Estimated by a model fitted to DFT

HfO₂ (Pca2₁), pair made of a Ti-on-Hf substitution and a Be-on-Hf substitution; ML-predicted HSE06 hybrid DFT; complex binding energy for Be_Hf²⁻ + Ti_Hf²⁻ -> (Be_Hf-Ti_Hf)⁴⁻ (isolated defects minus complex): -0.36 eV
3C-SiC, migration of the In_Si–V_Si pair, q = -1; ML-estimated r2SCAN meta-GGA; migration barrier: 4.79 eV
α-Al₂O₃, pair made of an interstitial F atom and a Nb-on-Al substitution; ML-predicted HSE06 hybrid DFT; complex binding energy for Nb_Al⁻ + Fᵢ⁻ -> (Nb_Al-Fᵢ)²⁻ (isolated defects minus complex): 0.18 eV